Calculated results with some random noise added

monoclinic HfO2 (P21/c), Sn at a site normally held by Hf with one Al atom in place of a host Hf atom as its nearest neighbour / approximate HSE06 / energy released by the reaction Al_Hf(0) + Sn_Hf(0) → Al_Hf–Sn_Hf(0): 0.21 eV
molybdenite (MoS2) (P63/mmc), complex of C substituting for S and a single C atom replacing S at nearest-neighbour separation / approximate HSE06 / binding energy (positive if they attract) (C_S(-1) + C_S(0) → C_S–C_S(-1)): 0.77 eV
SiGe, ordered as zinc blende (the real alloy is random), Ga at a site normally held by Si directly beside a single P atom replacing Si / approximate HSE06 (remark: Ga_Si–P_Si(0) can rearrange into a lower defect; P_Si(+1) can rearrange into a lower defect) / binding energy of the neutral pair: 1.59 eV
diamond cubic Si (Fd-3m), C substituting for Si in the first coordination shell of one Au atom in place of a host Si atom / approximate HSE06 / binding energy (positive if they attract) (Fermi level at the conduction band's bottom): 0.5 eV
w-AlN, Li on Al's site next to Sc on Al's site / approximate HSE06 / charge-conserving binding energy for Li_Al(+1) + Sc_Al(0) → Li_Al–Sc_Al(+1): -0.1 eV
diamond, P at a C site next to S in place of one C atom / approximate HSE06 / binding energy (attraction positive) for P_C(+1) + S_C(0) → P_C–S_C(+1): -0.1 eV
3C-SiC, empty Si lattice site adjacent to the C vacancy / approximate HSE06 (remark: v_Si can rearrange into a lower defect) / binding energy for v_C(0) + v_Si(-1) → v_C–v_Si(-1): 3.86 eV
HfZrO4 (Pc), Mg_Hf-N_O complex, an ordered alloy / approximate HSE06 (remark: the host may rearrange around Mg_Hf–N_O(0)) / binding energy (positive if they attract) (Mg_Hf(-2) + N_O(+2) → Mg_Hf–N_O(0)): 1.61 eV
crystalline InGaZnO4, with Ga and Zn ordered in rows, vacancy of Ga next to interstitial H / approximate HSE06 (remark: the host may rearrange around v_Ga–H_i(0); the host may rearrange around v_Ga(0); v_Ga can rearrange into a lower defect) / neutral-state association energy: 3.71 eV
β-Ga2O3, S_O-Li_i complex / approximate HSE06 / binding energy of the complex formed via S_O(0) + Li_i(+1) → S_O–Li_i(+1): -0.16 eV
theta-Al2O3 (C2/m), F_O-F_O complex / approximate HSE06 / charge-neutral pair binding energy: 1.72 eV
hexagonal La2O3, N_O substitutional defect and Al on the La sublattice on neighbouring sites / approximate HSE06 (remark: Al_La–N_O(+5) may not be converged; the host may rearrange around N_O(+5); N_O(+5) may not be converged) / complex binding energy, Al_La(0) + N_O(+5) → Al_La–N_O(+5): 1.52 eV
ZB GaAs, Te on the As site paired with a missing As atom / approximate HSE06 (remark: Te_As–v_As can rearrange into a lower defect; v_As can rearrange into a lower defect) / binding energy for Te_As(+1) + v_As(+1) → Te_As–v_As(+2): -0.25 eV
wurtzite GaN (P63mc), As on N's site next to C on N's site / approximate HSE06 / reaction energy gain for As_N(+1) + C_N(+1) + h⁺ → As_N–C_N(+3): 1.24 eV
monoclinic ZrO2, Hf_Zr-Ta_Zr complex / approximate HSE06 / Fermi-level-dependent binding energy at mid-gap: -0.53 eV
anatase TiO2 (I41/amd), vacancy of Ti next to interstitial H / approximate HSE06 (remark: the host may rearrange around v_Ti(0)) / binding energy evaluated at mid-gap: 0.78 eV